Q: What does ML-r2SCAN+rVV10 give for a-Al0.69Si0.31O1.655 (remark: a learned potential made the glass)?
A: The Young's modulus is 120 GPa.

Task: estimate the ML-r2SCAN+rVV10 result for the ilmenite-type MgTiO3(10−14)/TiAl(101) interface (remark: this method failed a lab check).
Answer: work of separation 1.66 J/m²

Task: estimate the ML-r2SCAN+rVV10 result for Mg3Zn3Te5S in I4cm, No. 108.
Answer: bulk modulus 43.6 GPa

Task: estimate the ML-r2SCAN+rVV10 result for Fm-3m CoSi2(110) on Cmcm BaCu4S3(010) (remark: this method failed a lab check).
Answer: work of separation 0.98 J/m²